{"formula": "ordered Hf₂.₅Zr₂Ti₀.₅O₂", "sg": "Cm, no. 8", "xc": "ML-DFT (r2SCAN)", "modulus of elasticity in shear [GPa]": 90}
{"formula": "NbZn₂ intermetallic", "sg": "P6₃/mmc, no. 194", "case": "(101̄2) slab", "xc": "ML-DFT (r2SCAN)", "surface energy σ [J/m2]": 2.14}
{"formula": "amorphous Ba16Te57Se27", "xc": "ML-r²SCAN+rVV10", "remark": "a learned potential made the glass", "formation energy per atom [eV/atom]": -0.35}
{"formula": "magnesium ruthenium phosphide MgRu₂P", "sg": "Pnma, no. 62", "case": "(100) slab", "xc": "ML-DFT (r2SCAN)", "surface energy σ [J/m2]": 1.73}